Machine-learning estimates, not calculations

At the estimated HSE06 level, migration of the N interstitial in fluorite-type CaF₂ (q=-3) shows a migration barrier of 1.51 eV.
According to ML-estimated HSE06, substitutional P on the N site paired with substitutional Ta on the B site (P_N–Ta_B) in hexagonal BN (remark: shallow levels aren't counted) has a transition level ε(0/1-) measured down from the CBM of 1.1 eV.
According to ML-HSE06, N on O's site next to Na on Sc's site in cubic Sc2O3 [Ia-3] (remark: shallow levels aren't counted) has a transition level ε(2+/0) measured from the VBM of 1.99 eV.
According to ML-HSE06, substitutional B on the Si site paired with substitutional Be on the Si site (B_Si–Be_Si) in low quartz (SiO₂) has a pair binding energy ((B_Si–Be_Si)³⁻ from B_Si¹⁻ + Be_Si²⁻, energy cost of separating the pair) of -2.03 eV.
At the ML-estimated HSE06 level, substitutional K on the Si site paired with substitutional Zr on the Si site (K_Si–Zr_Si) in sinoite (Si₂N₂O) shows a pair binding energy (neutral defects, energy cost of separating the pair) of 0.9 eV.
At the ML-predicted HSE06 level, Cd on Hf's site next to Nb on Hf's site in HfO2 [Pca21] (remark: shallow levels aren't counted) shows a transition level ε(1-/2-) measured from the VBM of 4.22 eV.
According to estimated HSE06, substitutional K on the Ga site paired with substitutional O on the N site (K_Ga–O_N) in α-GaN (remark: shallow levels aren't counted) has a transition level ε(0/1-) measured from the VBM of 0.95 eV.
At the ML-estimated HSE06 level, substitutional Be on the Ge site paired with substitutional C on the Si site (Be_Ge–C_Si) in zinc-blende SiGe [F4̄3m, cubic] (an ordered alloy) shows a pair binding energy ((Be_Ge–C_Si)²⁻ from Be_Ge²⁻ + C_Si⁰, energy cost of separating the pair) of -0.07 eV.
According to ML-estimated HSE06, Ga on Cd's site next to Zr on Cd's site in zinc-blende CdTe [F-43m] has a pair binding energy (neutral defects, energy cost of separating the pair) of 0.11 eV.
At the surrogate HSE06 level, Hf on Al's site next to Na on Al's site in α-Al2O3 [R-3c] (remark: shallow levels aren't counted) shows a transition level ε(1-/2-) measured down from the CBM of 0.43 eV.
At the ML-predicted r2SCAN level, migration of the Co interstitial in rock-salt MgO (q=+3) shows a migration barrier of 1.01 eV.
According to ML-predicted HSE06, substitutional Be on the In site paired with substitutional C on the In site (Be_In–C_In) in bixbyite In₂O₃ has a pair binding energy (neutral defects, energy cost of separating the pair) of 2.35 eV.
According to surrogate HSE06, the N interstitial paired with the Ni interstitial (Nᵢ–Niᵢ) in CuAu-I ordered InGaAs₂ (an ordered alloy) has a pair binding energy ((Nᵢ–Niᵢ)¹⁻ from Nᵢ¹⁻ + Niᵢ⁰, energy cost of separating the pair) of 0.6 eV.
According to ML-predicted HSE06, P on Si's site next to Se on Si's site in 4H-SiC [P63mc] has a pair binding energy ((P_Si–Se_Si)²⁺ from P_Si¹⁺ + Se_Si¹⁺, energy cost of separating the pair) of -0.31 eV.
At the ML-HSE06 level, In on Si's site next to interstitial Mn in beta-Si3N4 [P63/m] shows a pair binding energy (Fermi level in the middle of the gap, energy cost of separating the pair) of 0.92 eV.
According to ML-predicted HSE06, substitutional I on the As site paired with substitutional Y on the B site (I_As–Y_B) in cubic BAs (remark: shallow levels aren't counted) has a transition level ε(2+/0) measured from the VBM of 1.4 eV.